Machine-learning estimates, not calculations

La occupying one Mo site directly beside the Y_Mo substitutional defect in bulk 2H-MoS2 was studied in ML-predicted HSE06, where its binding energy when E_F lies at the conduction band's bottom equals -0.58 eV.
Mn_i with charge 0 in rhombohedral YOF was studied in ML-predicted r2SCAN, where its migration barrier equals 1.85 eV.
Within ML-estimated HSE06, one N atom in an interstitial position paired with a single Sn atom replacing Hf at nearest-neighbour distance in monoclinic HfO2 (remark: shallow levels aren't counted) is found to have a transition level for -1/-3 relative to the VBM of 3.67 eV.
The Ga_O-N_O pair in monoclinic ZrO2 was studied in ML-HSE06, where its complex binding energy for total charge +4 equals 2.36 eV.
Substitutional magnesium on the carbon sublattice next to a tellurium atom occupying a carbon site in cubic diamond (C) was studied in ML-estimated HSE06 (remark: shallow levels aren't counted), where its thermodynamic 0/-1 level above the valence band equals 4.41 eV.
The Sn_Ge-Sn_Ge pair in rutile GeO2 (P42/mnm) was studied in ML-estimated HSE06, where its fixed-charge binding energy (q = 0) equals -0.11 eV.
Interstitially diffusing Sn in the +2 charge state in Al2O3 (R-3c) (corundum) was studied in estimated r2SCAN, where its activation energy for migration equals 2.49 eV.
Within ML-estimated HSE06, a single Mn interstitial as a nearest neighbour of a single C interstitial in wurtzite GaN (P63mc) (remark: shallow levels aren't counted) is found to have an energy of the +1/0 transition above the valence band top of 2.56 eV.
Within surrogate HSE06, Be replacing a B atom next to Mo replacing a B atom in bulk hexagonal BN is found to have a binding energy associated with Be_B(0) + Mo_B(+2) → Be_B–Mo_B(+2) of 2.42 eV.
Vacancy-mediated Mn_Si (V_Si partner), q = -2 in SiC (F-43m) (3C) was studied in ML-HSE06, where its kinetic barrier to long-range diffusion equals 3.79 eV.
Within ML-predicted HSE06, the Cu_Be-Se_O pair in wurtzite BeO is found to have a binding energy with pair and constituents neutral of 1.13 eV.
Within ML-HSE06, a nearest-neighbor pair of a nickel atom at an interstitial site and a titanium atom occupying a gallium site in monoclinic Ga2O3 is found to have a charge-neutral pair binding energy of 0.15 eV.
Within ML-r2SCAN, Se hopping via vacancies in CdTe (F-43m) (zinc-blende, on Te's site, paired with a vacancy of Te, charge +2) is found to have a long-range migration barrier of 1.43 eV.
Be on Zr's site next to O on Hf's site in HfZrO4 (Pc) (an ordered alloy) was studied in ML-estimated HSE06, where its binding energy of the complex formed via Be_Zr(-1) + O_Hf(+1) → Be_Zr–O_Hf(0) equals 1.46 eV.
Within ML-HSE06, Re on Si's site next to W on Si's site in silicon (remark: shallow levels aren't counted) is found to have a position of the +2/+1 level above the VBM of 0.47 eV.
Within ML-HSE06, one Nb atom in place of a host Si atom as a nearest neighbour of Si at an interstitial site in low quartz (SiO2) (remark: shallow levels aren't counted) is found to have a depth of the -1/-2 level below the CBM of 0.29 eV.